Estimates from a network trained on simulations for known or invented materials

Li3BN2 [P21/c], Hg on N's site; ML-r2SCAN with HSE06 band edges (remark: further charges may be stable); charge-state transition level (0/−1) referenced to the VBM: 3.01 eV
K2Au2C2Se6 [C2/m]; ML-r2SCAN+rVV10 (remark: without LO-TO splitting); highest-frequency Γ mode without LO–TO splitting: 882 cm-1
Cmc21 Si2N2O(100) on P63/mmc MoTe2(0001); ML-r2SCAN+rVV10 with HSE06 band edges; valence-band offset (Si2N2O minus MoTe2): -3.95 eV
ZnInGaSiN4 [I-4], temperature: 300; ML-DFT (r2SCAN); lattice contribution to the thermal conductivity at room temperature (directional average, single isotope per element, r2SCAN + BTE): 46 W/m·K
Zr8CrTe13Se [Pm]; ML-hybrid DFT (HSE06); predicted VBM–CBM gap: 0.00 eV
amorphous Mo0.62H0.38 (1.820 g/cm3); ML-DFT (r2SCAN) (remark: a learned potential made the glass); total dielectric constant (electronic + ionic): 15.0
ScNbP [Pnma], (101) surface; ML-DFT (r2SCAN); γ_surf: 1.83 J m-2
amorphous Ni0.66Nb0.2Ta0.07B0.07; ML-DFT (r2SCAN) (remark: a learned potential made the glass); formation energy: -0.14 eV atom⁻¹
ZnCdSO4 [Cm], Zn vacancy, in the growth that favours it most; ML-r2SCAN with HSE06 band edges (remark: further charges may be stable); formation energy ΔEf with the Fermi level at the center of the bandgap: 1.66 eV
amorphous Si55Sc45 oxynitride with 11% N; ML-DFT (r2SCAN) (remark: a learned potential made the glass); predicted Eg (with band tails): 3.59 eV
NaSbO3/CaSnO3 heterojunction grown on BiAl0.25Sc0.75O3(001); an ML model of a dielectric-dependent hybrid+SOC (remark: this method failed a lab check); conduction-band offset (CaSnO3 minus NaSbO3): 1.69 eV
Ta2AuAs [P21/m]; ML-DFT (r2SCAN); free-carrier plasma frequency: 2.83 eV